Learned estimates of DFT results for known or invented materials (not first-principles results):

formula; space group; functional; plasma frequency ω_p [eV]
Y8As3S4; C2/m, No. 12; ML-r2SCAN meta-GGA; 2.93
Ce7Sc2Cu3Pd3Rh3; Pmmm, No. 47; ML-r2SCAN meta-GGA; 2.10
Ti12Ga6Si2Bi; P6_3/mcm, No. 193; ML-r2SCAN meta-GGA; 1.84
Er3MoC3; Cmcm, No. 63; ML-r2SCAN meta-GGA; 2.20
MgMn12InGa6Ge6; P6/mmm, No. 191; ML-r2SCAN meta-GGA; 2.66
Hf4Mg2Nb8SnPd18; P4/mmm, No. 123; ML-r2SCAN meta-GGA; 4.21
Sc6V11B2Te4Se16; Immm; ML-r2SCAN meta-GGA; 0.64
Mg2Sn; P6_3/mmc, No. 194; ML-r2SCAN meta-GGA; 3.21